Surrogate-model predictions

| crystal | method | remark | ideal work of separation [J/m²] |
|---|---|---|---|
| P63/mmc Mo2GaC(10-10) on Fm-3m NdSb(100) | surrogate r2SCAN+rVV10 | - | 1.31 |
| Ag(111)/hexagonal C(0001) stack | surrogate r2SCAN+rVV10 | - | 0.45 |
| SrSn(001)/LiC(112) stack | surrogate r2SCAN+rVV10 | this method failed a lab check: work of separation | 0.67 |
| Na(100)/WB$_{2}$(0001) stack | surrogate r2SCAN+rVV10 | - | 1.51 |
| Ti$_{2}$InN(0001)/ZrGe(001) stack | surrogate r2SCAN+rVV10 | - | 3.72 |
| MoSe$_{2}$(0001)/Si$_{3}$Ge(110) [diamond structure (100)] stack | surrogate r2SCAN+rVV10 | - | 0.35 |
| film of Pt(111) on C40-type TaSi$_{2}$(11−21) | surrogate r2SCAN+rVV10 | this method has passed no lab check, and failed one on pairs that react | 4.84 |
| P4/mmm FePt(101) on Fd-3m LuIr2(111) | surrogate r2SCAN+rVV10 | - | 4.17 |
| cubic ZnS(100)/YI$_{3}$(0001) stack | surrogate r2SCAN+rVV10 | - | 0.25 |
| Pnma Sr3SiO(010) on P21/c TaON(100) | surrogate r2SCAN+rVV10 | - | 1.99 |
| Al(100)/body-centered cubic W(110) stack | surrogate r2SCAN+rVV10 | - | 4.41 |
| P-42m AgIn5Se8(001) on P4/nmm BiOF(001) | surrogate r2SCAN+rVV10 | - | 0.28 |
| Pnma SrNbO3(100) on R3m MoS2(0001) | surrogate r2SCAN+rVV10 | this method failed a lab check: work of separation | 1.11 |
| film of Au(001) on Sn-terminated 211 MAX-type Ti$_{2}$SnC(0001) | surrogate r2SCAN+rVV10 | this method has passed no lab check, and failed one on pairs that react | 2.13 |
| SnO$_{2}$(100)/BaAgSb(10-12) stack | surrogate r2SCAN+rVV10 | - | 1.14 |
| NdHg(110)/VB(010) stack | surrogate r2SCAN+rVV10 | - | 3.05 |
| hexagonal NbN(10-10)/BaHI(001) stack | surrogate r2SCAN+rVV10 | this method failed a lab check: work of separation | 0.29 |
| Hf(0001) on In2O3(110) (bixbyite structure) | surrogate r2SCAN+rVV10 | this method failed a lab check: a work of adhesion's change between two substrates | 4.05 |
| F-43m ScPtSb(110) on Fm-3m MgO(100) | surrogate r2SCAN+rVV10 | - | 0.67 |
| Rh(111)/Pt$_{5}$Se$_{4}$(001) stack | surrogate r2SCAN+rVV10 | - | 2.27 |
| NbIr(100)/VNi$_{3}$(101) stack | surrogate r2SCAN+rVV10 | - | 5.99 |
| CoPt(001)/MoGe$_{2}$(101) stack | surrogate r2SCAN+rVV10 | - | 3.75 |
| film of Au(111) on orthorhombic perovskite-type CaSnO$_{3}$(001) | surrogate r2SCAN+rVV10 | this method failed a lab check: a work of adhesion's change between two substrates | 0.97 |
| Pm-3m TiTc(110) on Pnma Ca2Si(011) | surrogate r2SCAN+rVV10 | this method failed a lab check: work of separation | 2.12 |
| VN(100)/MoSi$_{2}$(001) stack | surrogate r2SCAN+rVV10 | - | 1.89 |
| film of Li(110) on FeB-type HfSi(111) | surrogate r2SCAN+rVV10 | this method has passed no lab check, and failed one on pairs that react | 1.85 |
| Ag$_{2}$F(01-11)/Ni$_{5}$Ge$_{3}$(110) stack | surrogate r2SCAN+rVV10 | - | 1.66 |
| film of Rh(111) on scheelite-type LiYF$_{4}$(112) | surrogate r2SCAN+rVV10 | this method failed a lab check: a work of adhesion's change between two substrates | 0.59 |
| CoGa$_{3}$(111)/Bi$_{3}$Se$_{4}$(0001) stack | surrogate r2SCAN+rVV10 | - | 0.91 |
| Pnma LaScO3(100) on P-4m2 InGaP2(112) [zincblende (110)] | surrogate r2SCAN+rVV10 | - | 1.37 |
| C2/m TaSb2(001) on R-3 ZnSnF6(01-12) | surrogate r2SCAN+rVV10 | this method failed a lab check: work of separation | 1.99 |
| P-31c Ti3O(0001) on P-3m1 NiTe2(0001) | surrogate r2SCAN+rVV10 | - | 2.75 |